Estimates for ideal, clean interfaces

Formula & Functional & Remark & Interface separation energy [J m-2] \\
\hline
Pm-3m CuAu$_3$(100) deposited on Fm-3m Na$_2$Se(110) & ML-r2SCAN+rVV10 & this method failed a lab check: work of separation & 1.01 \\